Estimates, from a fitted model

Each compound, then its ML-estimated elastic constant C13 [GPa]
Al0.07Sc0.93N: 100
CaIF: 13.9
Sr5Bi3: 16.2
Nb<sub>15</sub>SbP<sub>9</sub>: 137
Mg4Al6CdO14: 122
K<sub>2.85</sub>Rb<sub>0.15</sub>ScV<sub>2</sub>O<sub>8</sub>: 31.9
Nb<sub>0.38</sub>Ti<sub>0.62</sub>S<sub>2</sub>: 12.9
As<sub>10</sub>Te<sub>3</sub>: 27.2
Ce3Al12Rh4: 64
KLiSeO<sub>4</sub> (space group P6<sub>3</sub>): 19.8
MoNaO<sub>4</sub>Rb: 22.6
MgNi<sub>3</sub> (space group P6<sub>3</sub>/mmc): 84
BaMoBr<sub>3</sub>: 16.3
Al<sub>0.85</sub>Sc<sub>0.15</sub>N: 114
YRbF<sub>4</sub>: 30.3
LuVS4: 32.1